Estimated by a model fitted to DFT

monoclinic HfO2 [#14], complex formed by a Cu interstitial and Na at the Hf position by ML-predicted HSE06 -> complex binding energy (Na_Hf[−3] + Cu_i[−1] → (Na_Hf–Cu_i)[−4], positive = bound) 0.05 eV
4H-SiC, complex formed by a Cl interstitial and interstitial C by surrogate HSE06 -> complex binding energy (E_F at the VBM, positive = bound) 0.18 eV
alpha-Al2O3 [R-3c], Ag on Al's site next to O on Al's site by ML-predicted HSE06 -> complex binding energy (Ag_Al[−1] + O_Al[+1] → (Ag_Al–O_Al)[0], positive = bound) 1.53 eV
diamond cubic Si [Fd-3m], Pt on Si's site next to interstitial Fe by ML-estimated HSE06 -> complex binding energy (E_F at the VBM, positive = bound) 0.28 eV
bixbyite In2O3, complex formed by an In vacancy and Ga at the In position by ML-predicted HSE06 -> complex binding energy (E_F at midgap, positive = bound) 0.35 eV
cubic diamond (C), complex formed by a F interstitial and a substitutional Al atom by ML-estimated HSE06 -> complex binding energy (E_F at midgap, positive = bound) -0.42 eV
monoclinic Ga2O3, complex formed by Si at the Ga position and Sb at the Ga position by estimated HSE06 -> complex binding energy (Sb_Ga[0] + Si_Ga[+1] → (Sb_Ga–Si_Ga)[+1], positive = bound) 0.13 eV
wurtzite GaN [P63mc], Br on N's site next to O on N's site by ML-HSE06 -> complex binding energy (Br_N[+2] + O_N[+1] → (Br_N–O_N)[+3], positive = bound) -0.77 eV
ordered Hf0.5Zr0.5O2 [#7], complex formed by a N interstitial and Ta at the Hf position, ordered alloy by ML-estimated HSE06 -> complex binding energy (E_F at midgap, positive = bound) 0.45 eV
wurtzite BeO [#186], complex formed by Ta at the Be position and S at the O position by ML-estimated HSE06 -> complex binding energy (neutral pair from neutral constituents, positive = bound) 1.04 eV